formula, method, remark, conduction-band offset ΔEc (insulator minus the semiconductor) [eV]
a-Dy0.8Ba0.2O1.4 deposited on 4H-SiC, ML-r2SCAN with hybrid band edges, a learned potential made the glass; this method failed a lab check; 4f levels left out, -0.28
amorphous Ho2Ti2O7 on SiGe, ML-r2SCAN with hybrid band edges, a learned potential made the glass; this method failed a lab check; 4f levels left out, 1.24
a-Zr0.9Mg0.1O1.9 deposited on 4H-SiC, ML-r2SCAN with hybrid band edges, a learned potential made the glass; this method failed a lab check, 0.36
amorphous Hf2Ta2O9 on Ga2AsP, ML-r2SCAN with hybrid band edges, a learned potential made the glass; this method failed a lab check, 1.15